Estimated by a model fitted to DFT

ML-predicted HSE06 gives Sn_i, q = +2 in Al2O3 (R-3c) (corundum) a migration barrier of 2.48 eV. surrogate HSE06 predicts that the Mo_Ga-Zn_Ga complex in β-Ga2O3 (remark: shallow levels aren't counted) has a 0/-1 ionization level above the VBM of 3.6 eV. estimated HSE06 predicts that C on interstitial sites with charge 0 in wurtzite AlN has a diffusion barrier of 1.91 eV. estimated HSE06 predicts that Mn migration by the interstitial mechanism in Sc2O3 (Ia-3) (bixbyite, charge +4) has a hopping barrier for long-range diffusion of 1.88 eV. surrogate HSE06 gives the 1NN complex of the P-on-N substitution with one O atom in place of a host N atom in h-BN a stabilization energy of the pair in O_N(-1) + P_N(0) → O_N–P_N(-1) of 1.9 eV. estimated HSE06 predicts that an oxygen atom occupying an arsenic site paired with a Ti_Ga substitution in zinc-blende GaAs (F-43m) (remark: shallow levels aren't counted) has a transition level above valence band (+1/0) of 0.63 eV. surrogate HSE06 gives F substituting for Se as a nearest neighbour of the F_Se substitutional defect in zinc-blende ZnSe (F-43m) an association energy for F_Se(-1) + F_Se(+1) → F_Se–F_Se(0) of 1.04 eV. estimated HSE06 predicts that the nearest-neighbour configuration of Be on the C sublattice and Mg at a site normally held by Si in 4H-SiC (remark: shallow levels aren't counted) has a -1/-2 level below the conduction band minimum of 1.4 eV. ML-HSE06 gives the nearest-neighbour configuration of the Cu_i defect and the As_C substitutional defect in C (Fd-3m) a neutral binding energy of 2.6 eV. ML-predicted r2SCAN predicts that the interstitial W atom in charge state 0 in ZrO2 (monoclinic) has an energy barrier for diffusion (excluding formation) of 2.74 eV. ML-estimated HSE06 predicts that Fe on Hf's site next to interstitial Cu in monoclinic HfO2 (P21/c) has an energy released by the reaction Fe_Hf(0) + Cu_i(+2) → Fe_Hf–Cu_i(+2) of 0.91 eV. estimated r2SCAN gives interstitial P in the +5 charge state in BeO (wurtzite) a migration barrier of 3.63 eV. ML-HSE06 predicts that interstitial Al atoms [+3] in SrTiO3 (tetragonal) has a migration enthalpy of 0.84 eV. ML-predicted HSE06 gives Al substituting for Ga next to Be at an In site in crystalline InGaZnO4, with Ga and Zn ordered in rows a reaction energy gain for Al_Ga(0) + Be_In(-1) → Al_Ga–Be_In(-1) of 0.03 eV. ML-estimated r2SCAN gives the -2 state of Si_int in hexagonal La2O3 an energy barrier for diffusion (excluding formation) of 1.15 eV. surrogate HSE06 gives Cl occupying one O site paired with one W atom in place of a host Y atom at nearest-neighbour distance in cubic Y2O3 (Ia-3) a binding energy associated with Cl_O(-1) + W_Y(-1) → Cl_O–W_Y(-2) of 1.88 eV. ML-estimated HSE06 predicts that Al on Ge's site next to S on O's site in rutile GeO2 (P42/mnm) (remark: shallow levels aren't counted) has a transition level for 0/-1 relative to the VBM of 1.44 eV. estimated HSE06 predicts that C on Ga's site next to a vacancy of P in zinc-blende GaP (F-43m) (remark: shallow levels aren't counted) has a transition level above valence band (+2/+1) of 0.92 eV. ML-estimated HSE06 predicts that As on Si's site next to C on Si's site in β-Si3N4 has a binding energy of the neutral pair of 1.16 eV. ML-estimated r2SCAN predicts that the interstitial Br atom with charge +3 in wurtzite GaN has a migration enthalpy of 1.42 eV. estimated HSE06 gives a vacancy of Si next to interstitial Cu in diamond cubic Si a binding energy at E_F = the valence band's top of 0.98 eV. estimated HSE06 predicts that interstitial F next to interstitial Fe in germanium has a complex binding energy, F_i(-1) + Fe_i(+1) → F_i–Fe_i(0) of 0.59 eV. surrogate HSE06 gives a single C atom replacing Si paired with a vacancy on the Hf sublattice at nearest-neighbour distance in hafnon, HfSiO4 (remark: shallow levels aren't counted) a thermodynamic 0/-2 level above the valence band of 1.8 eV. surrogate HSE06 predicts that I_N + V_N complex in the +3 charge state in Si2N2O (orthorhombic) has a migration barrier of 4.58 eV.